These calculated values have been blurred a little, so none is exact.

In the approximate r2SCAN+rVV10 description of the Ti2CCl2–monolayer antimonene interface, the unrelaxed work of separation W_sep is 0.09 J/m2.
At the approximate HSE06 level, the migration energy along [0 0 1] for v_Hf-mediated Ta_Hf diffusion in polar orthorhombic HfO2 (q = -3) is 2.4 eV.
For a system consisting of the GaP/Si(001) interface containing H interstitials (at a coverage of 1.69 × 10¹⁴ atoms cm⁻²), the approximate HSE06 segregation energy from bulk GaP is -0.3 eV.
In approximate HSE06, the pairing energy (neutral pair from neutral constituents, positive if bound) associated with C on Si's site next to a vacancy of N in beta-Si3N4 (P63/m) (remark: C_Si–v_N can rearrange into a lower defect) is about 2.3 eV.
For the conduction-band offset (SnO minus CdBr2) of SnO on CdBr2, approximate r2SCAN+rVV10 with HSE06 band edges yields 1.24 eV.
The entry for S_O–Cu_i in low quartz (SiO2) (remark: the host may rearrange around S_O–Cu_i(-1)) records the approximate HSE06 metastable (0/-1) level's depth below the conduction band minimum as about 2.20 eV.
Property: acceptor ionization energy (0/-1); system: Mg_C–Sn_C in cubic diamond (C); approximate r²SCAN value: about 4.3 eV.
Turning to substitutional Ga on Si site 1 (1 Ge and 3 Si neighbors) in layer 3 of the a-Ti0.50(Si,Ge)0.50/Si0.5Ge0.5 interface (sample 13), the approximate HSE06 with spin–orbit coupling E_seg relative to the bulk amounts to about -0.3 eV.
Entry for MgSe(100) [Fm-3m]/AgAlTe2(101) [I-42d]: approximate r2SCAN+rVV10 with HSE06 band edges conduction-band offset (MgSe minus AgAlTe2) = about 0.49 eV.
Approximate HSE06 puts the (+2/0) level relative to the valence band maximum for As_Ge–As_Ge in rutile GeO2 at 2.75 eV.
Density functional theory with approximate r²SCAN puts the three-dimensional migration energy for interstitial nitrogen (N_i) diffusion in hcp Ti at about 3.06 eV.
If approximate HSE06 with spin–orbit coupling is used for an In0.6875Ga0.3125P/In0.0625Al0.375Ga0.5625P heterostructure, (001) orientation, at the in-plane lattice constant of GaAs, the resulting conduction-band offset (In0.0625Al0.375Ga0.5625P minus In0.6875Ga0.3125P) is 0.09 eV.
For interstitial tantalum (Ta_i) diffusion in zinc-blende BAs (q = 0, unpaired electrons: 1), approximate r²SCAN gives the three-dimensional migration energy as 2.98 eV.
